Surrogate-model predictions for real and hypothetical materials (not calculations)

Formula & Space group & Theory & Remark & Result \\
\hline
melt-quenched amorphous 25.2Sc2O3·47.3SiO2·14.5La2O3·13Al2O3 & - & ML-DFT-r2SCAN & a learned potential made the glass & predicted gap with tail states 4.3 eV \\
GdNbO4(110) [C2/c]/PbZrO3(100) [Pbam] interface, fit 2 & - & ML-r2SCAN+rVV10 with HSE06 band edges & 4f levels left out & valence offset (film less substrate) -1.5 eV \\
Ba3Ca2[Ga4O9(OH)](GaO3) & Cm & ML-DFT-r2SCAN & - & hole mass 12 m_e \\
Cd(0001)/rutile-structured MgF2(101) interface & - & ML-r2SCAN+rVV10 with HSE06 band edges & - & electron barrier 2.6 eV \\
Cs2RuI2Br4 & Cmmm & ML-r2SCAN+rVV10 & - & hole mass 2.1 m_e \\
ZrMo2(111) [Fd-3m] contact to HfO2(100) [P4_2/nmc], fit 4 & - & ML-r2SCAN+rVV10 with HSE06 band edges & this method failed a lab check & electron barrier 1.9 eV \\
DyVO4 & I41/a & ML-DFT-HSE06 & - & electronic permittivity 4.4 \\
CaPt5Al & P4/mmm & ML-DFT-r2SCAN & - & predicted band gap 0.0 eV \\